Estimated by a model fitted to DFT

monoclinic HfO2 (P21/c), single Co interstitial immediately neighbouring the Cr interstitial | ML-predicted HSE06 | complex binding energy for total charge +1: 0.53 eV
wurtzite GaN, C on N's site next to F on N's site | ML-HSE06 | binding energy of the +1 complex: 1.12 eV